Hf2Co2Mg (Immm); ML-DFT (r2SCAN); interband part of Im ε(ω) at a photon energy of 2 eV: 22.8
Mo3Si (110) on Bi2TeO6 (111); ML-r2SCAN+rVV10; interfacial dipole shift: -0.80 eV
C12H26Cl2Ag2O2 (P-1); ML-r2SCAN+rVV10 shifted to the HSE06 gap; static refractive index n(0): 1.66
CoRhIr2 (C2/m), neutral vacancy on the Rh sublattice, Rh-rich; ML-DFT (r2SCAN); ΔE_f without atomic relaxation: 2.12 eV
Gd2SnPPd4 (Fdd2); ML-DFT (r2SCAN); T_Debye: 237 K
ordered BeTe0.5Se0.5 (P3m1); ML-r2SCAN and r2SCAN+rVV10; birefringence magnitude: 0.026
ZnN4 (P41212); ML-DFT (r2SCAN); m_e* in the ab plane: 3.3 mₑ
SrAgCoS3 (P21/m); ML-r2SCAN+rVV10; estimated V(∂E_g^dir/∂V): 0.45 eV
BiSnTe3 (P-31m); ML-r2SCAN+rVV10 shifted to the HSE06 gap; direct optical absorption onset E_onset at 1 μm⁻¹: 0.92 eV
PbNaIrF6 (P-31c); ML-DFT (r2SCAN); estimated V(∂E_g^dir/∂V): -1.03 eV
ordered Cs2Te0.25Se0.75 (Pm); ML-r2SCAN+rVV10 and r2SCAN; largest longitudinal piezoelectric voltage constant: 113 mV m/N
NbMoGe (Pnma); ML-DFT (r2SCAN); solar absorptance of an opaque sample: 41.1 %